# A fitted model's guesses for real and hypothetical materials (not simulated directly)

Crystal	Symmetry	Theory	Result
CsRbSH3	P63/mmc	ML-r2SCAN shifted to the HSE06 gap	RI at 589 nm (along c) 1.7
ScFe₂AsO	Cmcm	ML-DFT (r2SCAN)	B/G ratio 2.5